Compound  Symmetry  System  Method  Remark  Result
lithium metavanadate  Pbcm  (120) surface plane, from the bulk band edges  ML-r²SCAN  -  IP 8.70 eV
Br7 Ca1 Hg2 P1 Re1  Pmma  -  ML-HSE06  -  estimated bandgap 2.02 eV
F6 Hf1 Mn1  P-31c  at 300 K  ML-r2SCAN+U+rVV10  -  monoisotopic lattice thermal conductivity 1.74 W/mK
MoP(0001) [P-6m2] deposited on GaN(11-20) [P6_3mc], lattice match 4  -  -  ML-r2SCAN+rVV10 with HSE06 band edges  this method failed a lab check  Schottky barrier height for electrons 0.95 eV
CuS2(100) [Pa-3] deposited on CuBS2(103) [I-42d]  -  -  ML-r2SCAN+rVV10 with HSE06 band edges  this method failed a lab check  Schottky barrier height for electrons 1.94 eV
Be1 Ge1 Mn1  P-3m1  (10-10) surface plane  ML-r²SCAN  -  work function 4.50 eV
Y3Pd12Sn  P4/mmm  -  ML-r²SCAN  -  plasma energy 3.42 eV
ditin trisulfide  P-3m1  (01-14) surface plane  an ML model of the study of adsorption in HSE06+D4 (starting from r2SCAN's structures)  -  E_ads(F) from HSE06+D4 0.23 eV
CePd3S4  Pm-3n  (111) surface  ML-r²SCAN  -  work function 4.65 eV
NiSi2(111)/ML PbI2  -  -  ML-r2SCAN+rVV10 with HSE06 band edges  this method failed a lab check  Schottky barrier height for electrons 0.23 eV
amorphous Al69Si17Y14 oxide  -  -  ML-r2SCAN+rVV10  a learned potential made the glass  mass density (ρ) 3.34 g/cm³
Co(10-10) [P6_3/mmc] on top of Cu2ZnGeS4(110) [I-42m]  -  -  ML-r2SCAN+rVV10  this method failed a lab check  work of separation W_sep 1.94 J m-2